Properties predicted by machine learning for known or invented materials (not calculations).

ML-DFT (r2SCAN) run on zirconium niobium carbide (Zr₂Nb₂C₃) (R3̄m), Nb/C site exchange, charge: 0 finished: total energy change on exchanging the positions of two nearby atoms = 8.60 eV
ML-DFT (r2SCAN) run on Sn₈ScFe₇Cu₁₆Se₃₂ (101) surface (I4̄2m) finished: E_surf = 0.43 J/m^2